Surrogate-model predictions

- Pd2Si(0001) on Na2O(111): estimated r2SCAN+rVV10 (remark: this method failed a lab check: work of separation) work of separation 1.1 J/m²
- As2Se3(010) on LiAlGe(110): estimated r2SCAN+rVV10 work of separation 0.7 J/m²
- Y6WO12(01-12) on K2PtCl4(111): estimated r2SCAN+rVV10 work of separation 0.6 J/m²
- Sr3P2O8(0001) on Te2O5(001): estimated r2SCAN+rVV10 work of separation 0.6 J/m²
- P63/mmc Zr(0001) on Im-3m W(100): estimated r2SCAN+rVV10 work of separation 5.4 J/m²
- YB6(110) on ThRh3(110): estimated r2SCAN+rVV10 work of separation 5.4 J/m²
- YCo5(10-10) on AlF3(01-12): estimated r2SCAN+rVV10 (remark: this method failed a lab check: work of separation) work of separation 1 J/m²
- Os(0001) on PtSe2(0001): estimated r2SCAN+rVV10 work of separation 1.7 J/m²